{"formula": "Ag1 Ge1", "sg": "P2_13, No. 198", "xc": "ML-r2SCAN meta-GGA", "bulk modulus [GPa]": 76}
{"formula": "melt-quenched amorphous B87Ir13", "xc": "ML-r2SCAN meta-GGA", "remark": "a learned potential made the glass", "formation energy [eV/atom]": 0.0}